Rough figures, taken from calculations and perturbed at random

We ran approximate HSE06 on the Cd_Ga-Zn_Ga complex in wurtzite GaN [P63mc] and found that its fixed-charge binding energy for Cd_Ga(0) + Zn_Ga(-1) → Cd_Ga–Zn_Ga(-1) is 0.12 eV.

We ran approximate HSE06 on the H interstitial and an extra N atom between lattice sites on neighbouring sites in w-AlN (remark: H_i–N_i(-4) may not be converged) and found that its association energy for H_i(-1) + N_i(-3) → H_i–N_i(-4) is -0.93 eV.

We ran approximate HSE06 on Al on Zn's site next to Na on Zn's site in zinc-blende ZnS [F-43m] and found that its binding energy, neutral complex from neutral partners is 3.52 eV.

When the La_Hf-Nb_Hf complex in m-HfO2 is calculated with approximate HSE06, the binding energy (positive if they attract) (La_Hf(0) + Nb_Hf(+1) → La_Hf–Nb_Hf(+1)) is 0.99 eV.

We ran approximate HSE06 on one N atom in place of a host As atom with Sn at a site normally held by Ga as its nearest neighbour in zinc-blende GaAs [F-43m] and found that its association energy for N_As(0) + Sn_Ga(+1) + e⁻ → N_As–Sn_Ga(0) is -0.04 eV.

We ran approximate HSE06 on the C_Si-Cl_C pair in 4H-SiC [P63mc] (remark: C_Si–Cl_C(-1) can rearrange into a lower defect; C_Si–Cl_C can rearrange into a lower defect) and found that its binding energy of the pair in charge state -1 is 2.64 eV.

When Ga on the Ge sublattice adjacent to an interstitial H atom in diamond-cubic Ge is calculated with approximate HSE06, the binding energy (positive if they attract) (Fermi level at the conduction band's bottom) is 0.04 eV.

We ran approximate HSE06 on F on O's site next to Si on Y's site in C-type Y2O3 and found that its binding energy of the +2 complex is 0.32 eV.

When a Ga_Zr substitution next to silicon in place of one zirconium atom in monoclinic ZrO2 [P21/c] is calculated with approximate HSE06, the binding energy (positive if they attract) (Ga_Zr(0) + Si_Zr(0) → Ga_Zr–Si_Zr(0)) is 1.25 eV.

When a single F atom replacing O as a nearest neighbour of substitutional Mg on the Zn site in crystalline InGaZnO4, with Ga and Zn ordered in rows is calculated with approximate HSE06, the binding energy (positive if they attract) (between neutral defects) is 0.32 eV.

When the N_O-Ti_Hf pair in HfSiO4 [I41/amd] is calculated with approximate HSE06, the pair binding energy at total charge +1 is 0.54 eV.

When S on O's site next to Zr on Ga's site in monoclinic Ga2O3 is calculated with approximate HSE06 (remark: S_O–Zr_Ga(+5) may not be converged; the host may rearrange around S_O–Zr_Ga(+5); S_O(+4) may not be converged; the host may rearrange around S_O(+4)), the complex binding energy for total charge +5 is -1.5 eV.

When C on the O sublattice in the first coordination shell of F occupying one O site in corundum (Al2O3) is calculated with approximate HSE06, the binding energy for C_O(-1) + F_O(+1) → C_O–F_O(0) is 0.88 eV.

When Sc replacing a Ti atom beside substitutional Na on the Sr sublattice in tetragonal SrTiO3 [I4/mcm] is calculated with approximate HSE06 (remark: sensitive to the host's soft mode; the perfect host can distort, which the reference lacks; the host may rearrange around Na_Sr–Sc_Ti(0)), the neutral binding energy is 0.6 eV.

When Al on Si's site next to Al on Si's site in sinoite (Si2N2O) is calculated with approximate HSE06, the reaction energy gain for Al_Si(-1) + Al_Si(-1) → Al_Si–Al_Si(-2) is -0.68 eV.

We ran approximate HSE06 on a nearest-neighbor pair of Y in place of one Hf atom and Al on the Zr site in HfZrO4 [Pc] (an ordered alloy) and found that its neutral binding energy is 1.17 eV.

When a single P atom replacing Si adjacent to one Ga atom in place of a host Si atom in diamond cubic Si [Fd-3m] is calculated with approximate HSE06, the charge-conserving binding energy for Ga_Si(-1) + P_Si(+1) → Ga_Si–P_Si(0) is 0.55 eV.

When a F_O substitution paired with Ga replacing a Sn atom in α-SnO [P4/nmm] is calculated with approximate HSE06, the binding energy (positive if they attract) (F_O(+1) + Ga_Sn(+1) → F_O–Ga_Sn(+2)) is 0.35 eV.

We ran approximate HSE06 on Hf replacing an In atom paired with a vacancy on the O site in bixbyite In2O3 [Ia-3] and found that its reaction energy gain for Hf_In(+1) + v_O(+1) + e⁻ → Hf_In–v_O(+1) is -0.6 eV.

When a complex of the N_P substitutional defect and the O-on-P substitution at nearest-neighbour separation in zinc-blende InP is calculated with approximate HSE06, the binding energy for all-neutral constituents is 0.15 eV.

We ran approximate HSE06 on Hf on the Al site next to Si replacing an Al atom in rhombohedral LaAlO3 and found that its neutral-state association energy is 0.31 eV.

When a vacant O site in the first coordination shell of the Ag_Zn substitutional defect in zincite (ZnO) is calculated with approximate HSE06, the binding energy (positive if they attract) (Fermi level at the conduction band's bottom) is 1.6 eV.

We ran approximate HSE06 on Ge on Si's site next to a vacancy of Si in low quartz (SiO2) (remark: Ge_Si–v_Si can rearrange into a lower defect) and found that its charge-conserving binding energy for Ge_Si(0) + v_Si(0) → Ge_Si–v_Si(0) is 0.74 eV.

When the B_N-H_i pair in bulk hexagonal BN is calculated with approximate HSE06, the neutral binding energy is 3.6 eV.